Estimates, from a fitted model

# ML-estimated bulk modulus K [gigapascals]; ML-estimated total thermal conductivity [W m⁻¹ K⁻¹]; ML-estimated modulus of elasticity [gigapascals]; ML-estimated atomic volume [Å³]; ML-estimated fusion temperature [K]
Al2YbRh2: 136 29 130 17.4 1700
ScMo2: 172 36 150 18.0 2200
Ir0.9Re0.1: 353 90 569 14.2 2700
ReIr: 373 76 608 14.2 3000
Rh3Si: 251 14 250 13.3 1700
Re3Si2: 281 13 310 13.8 2200
Mo3Bi7ClO19: 49.9 1.1 72 15.3 1200
Al2Au0.44Pt0.56: 132 71 120 17.4 1500
Cu2.25Ba0.75N0.98O0.05: 78 1.9 76 17.3 1300
Re2MnO6: 206 9 220 10.9 1700
MgSn5Te4Se2: 38.8 0.61 51 30 990
cobalt(III) chloride: 23.1 1.9 35 21 520
CaHo3P3Cl2O16: 82 2.1 90 14.0 1400
InTi4N3: 208 7.3 290 11.9 2300
MnBi2S4: 36.6 1.0 43 24 1100
CaDyO3: 120 3.3 150 14.1 2200
KGaSi2O6: 75 3.8 120 12.8 1600
In7Co3 (Im-3m): 95 13 120 19.0 960
Al0.344MoN0.516: 247 14 290 12.3 1900
FeCoPt: 204 57 190 13.0 1600
Cr5Ru3: 234 15 250 12.8 1900
Zn3Si: 78 48 90 15.9 680
LaPSe4: 37.0 1.2 41 28 1200
Xe0.25Cd0.75: 34.1 11 42 26 670